However they are worded, all statements below give machine-learned estimates of the named method's results, not calculations or measurements. Some random noise has been added.

The ML-estimated r2SCAN number for the relaxed separation energy per unit area of the Au (111)/NaF (001) (rock salt structure) interface after the addition of Mn at an areal density of 11.5 nm^-2 (remark: not checked against measurements) is 0.79 J/m².
Within ML-estimated r2SCAN, the relaxed interfacial work of separation for Ca (001)/WC-terminated W2C (110) (ζ-Fe2N structure) with 1.2e15 atoms/cm² of N between film and substrate (remark: not checked against measurements) comes to 2.45 J/m².
Q: What is the ML-estimated r2SCAN relaxed separation work for the Na (110)/Sc2O3 (110) (bixbyite structure) stack with 3.7e14 B atoms per square centimetre between the layers (remark: not checked against measurements)? A: 0.4 J/m².
Using ML-estimated r2SCAN+rVV10, we find that the relaxed work of separation (impurity left on the energetically preferred surface) for TiN (001) in contact with MgTiO3 (10-14) (ilmenite structure) across an interface containing Mg at a coverage of 0.58 ML (remark: this method failed a lab check: a work of adhesion's change between two substrates) is about 0.88 J/m².
